Values estimated by a neural network for real and hypothetical materials.

ML-r2SCAN run on Sc₂TeO₆ (scandium tellurate) in P2₁2₁2₁, (001) surface plane, from the bulk band edges finished: valence band maximum below the vacuum level = 7.5 eV
ML-r2SCAN with HSE06's shift run on zirconium phosphorus oxide glass (P/(Zr+P) = 0.12) (remark: a learned potential made the glass; this method failed a lab check) finished: estimated Eg (Tauc) = 5.1 eV
ML-r2SCAN run on Sn (tin) in Fd3̄m, Ge as a dilute alloying solute finished: enthalpy of solution from the pure element = 0.3 eV
ML-r2SCAN run on Ge₂AsTe₂ in R3m finished: shear modulus of elasticity = 14 GPa
ML-r2SCAN run on Tb3AlAu2 in P1 finished: plasma frequency ωp = 2.3 eV
ML-r2SCAN run on Zr3Ni3Bi4 in I-43d, (100) surface finished: DFT-r2SCAN COOH adsorption energy = -2.0 eV
ML-r2SCAN run on YHf₂Cr₁₅P₉ in P2/m finished: formation enthalpy = -0.6 eV atom⁻¹
ML-r2SCAN run on Lu₃Hf₆Tl₂C₅(211) surface in P4/mmm finished: vacuum work function = 3.4 eV